Surrogate-model predictions

ML-r2SCAN+rVV10 predicts that Fd-3m PrMg2(111) on Pmc21 AlGaN2(010) [wurtzite (10-10)] (remark: this method failed a lab check: work of separation) has a work of separation of 2.64 J/m².
ML-r2SCAN+rVV10 gives a film of Nb(110) on MnP-type NiSi(011) (remark: this method has passed no lab check, and failed one on pairs that react) a work of separation of 3.83 J/m².
ML-r2SCAN+rVV10 gives TiN(100) [Fm-3m] on Ni3P(100) [I-4] a work of separation of 2.67 J/m².
ML-r2SCAN+rVV10 gives TmMg(110) [Pm-3m] on Ti2AlC(0001) [P6_3/mmc] a work of separation of 2.98 J/m².
ML-r2SCAN+rVV10 predicts that CoGa3(111) [P4_2/mnm] on YSi(010) [Cmcm] has a work of separation of 2.23 J/m².
ML-r2SCAN+rVV10 predicts that SnF3(100) [Fm-3m] on MgH2(110) [P4_2/mnm] has a work of separation of 0.84 J/m².
ML-r2SCAN+rVV10 gives MgNb2O6(100) [Pbcn] on Ag2SO4(001) [Fddd] a work of separation of 1.02 J/m².
ML-r2SCAN+rVV10 predicts that Mo5Si3(100) [I4/mcm] on BaMg2Bi2(10-11) [P-3m1] (remark: this method failed a lab check: work of separation) has a work of separation of 1.65 J/m².
ML-r2SCAN+rVV10 predicts that F-43m BAs(111)B on P63/mmc WSe2(0001) has a work of separation of 0.39 J/m².
ML-r2SCAN+rVV10 predicts that Pnma Ni2Si(001) on Fm-3m Cu(111) has a work of separation of 3.25 J/m².
ML-r2SCAN+rVV10 gives Pm-3m BaMoO3(111) on P4132 Ta3Al2C(100) a work of separation of 3.17 J/m².
ML-r2SCAN+rVV10 predicts that V(100) [Im-3m] on Ni3Sn4(100) [C2/m] has a work of separation of 3.79 J/m².
ML-r2SCAN+rVV10 predicts that Pd(111) [Fm-3m] on CsCuO(100) [Cmcm] (remark: this method failed a lab check: work of separation) has a work of separation of 1.24 J/m².
ML-r2SCAN+rVV10 gives HfZrO4(001) [P-1] [baddeleyite (001)] on SrMg2As2(0001) [P-3m1] a work of separation of 1.6 J/m².
ML-r2SCAN+rVV10 predicts that Pmmn Cu3Al(001) on Pm-3m TiRe(110) has a work of separation of 4.05 J/m².
ML-r2SCAN+rVV10 predicts that Ag2GeO3(010) [P2_12_12_1] on KInTe2(110) [I4/mcm] has a work of separation of 0.97 J/m².